Calculated results with some random noise added

When a pair made of a Si vacancy and interstitial O in 4H-SiC is calculated with approximate HSE06 (remark: v_Si–O_i can rearrange into a lower defect; v_Si can rearrange into a lower defect), the pairing energy (> 0 is attractive) for (V$_\text{Si}$–O$_\text{i}$)$^{+}$ from V$_\text{Si}^{0}$ + O$_\text{i}^{+}$ is 3.94 eV.
We ran approximate HSE06 on a pair made of Hf-site Al and Hf-site Ti in ordered Hf$_{0.5}$Zr$_{0.5}$O$_2$ (Pc) (atomically ordered alloy) (remark: Al_Hf–Ti_Hf can rearrange into a lower defect) and found that its charge-state transition level (-/0) referenced to the VBM is 0.43 eV.
When a pair made of O-site N and an Al vacancy in rhombohedral perovskite LaAlO$_3$ is calculated with approximate HSE06 (remark: N_O–v_Al(+5) may not be converged; the host may rearrange around v_Al(+2); a lower state of v_Al(+2) may be missing), the pairing energy (> 0 is attractive) for Fermi energy at the valence band edge is 7.04 eV.
We ran approximate HSE06 on a pair made of Cu-site Mg and Cu-site Zn in Cu$_2$O (Pn-3m) (remark: the host may rearrange around Mg_Cu–Zn_Cu(+1)) and found that its pairing energy (> 0 is attractive) for (Mg$_\text{Cu}$–Zn$_\text{Cu}$)$^{+}$ from Mg$_\text{Cu}^{+}$ + Zn$_\text{Cu}^{0}$ is 0.91 eV.
When Cl on Te's site next to Cl on Te's site in zinc-blende CdTe (F-43m) is calculated with approximate HSE06 (remark: the host may rearrange around Cl_Te–Cl_Te(0)), the charge-state transition level (0/2+) referenced to the VBM is 1.14 eV.
We ran approximate HSE06 on a pair made of Zr-site Hf and Zr-site Ti in monoclinic ZrO$_2$ (P2$_1$/c) and found that its charge-state transition level (0/+) referenced to the VBM is 0.21 eV.
We ran approximate HSE06 on a pair made of In-site Si and In-site Sn in cubic In$_2$O$_3$ and found that its pairing energy (> 0 is attractive) for Fermi level at the host's own trapped hole's level is -0.31 eV.
We ran approximate r2SCAN on diffusion of interstitial Hf in ZnS (F-43m) (zinc-blende, 2+ charge state) and found that its migration barrier in all three dimensions is 1.08 eV.